Formula, Method, Remark, Bond length (mean) [angstrom]
"glassy SiAlON (33.7 at.% Si, 5.9 at.% Al, 28.4 at.% O and 32 at.% N)", ML-r2SCAN+rVV10, a learned potential made the glass, 1.715
"glassy Si–Te–Se (10 at.% Si, 85 at.% Te and 5 at.% Se)", ML-r2SCAN+rVV10, a learned potential made the glass, 2.717
"glassy barium aluminum titanium oxide (Al/(Ba+Al+Ti) = 0.41, Ti/(Ba+Al+Ti) = 0.11)", ML-r2SCAN+rVV10, a learned potential made the glass, 2.385
"glassy hafnium lanthanum strontium oxide (La/(Hf+La+Sr) = 0.24, Sr/(Hf+La+Sr) = 0.22)", ML-r2SCAN+rVV10, a learned potential made the glass, 2.302